# Predictions of a model fitted to DFT for real and hypothetical materials

With ML-r2SCAN, we obtain for Si0.53Te0.47 glass (remark: a learned potential made the glass) an εs of 12.0.

With ML-r2SCAN, we obtain for CrP2 on top of InAlP2(110) an interface energy per unit area of 1.37 J/m2.

Calculations on KSrBO3 (10-10) [P63/mmc] (from the bulk band edges) with ML-HSE06 yield a VBM depth below vacuum of 4.47 eV.

Calculations on a nitrogen dopant on a tellurium site in K3NbTeS3 [Pnma] with ML-r2SCAN+rVV10 with HSE06 band edges (remark: further charges may be stable) yield a (−/0) CTL above the VBM of 1.07 eV.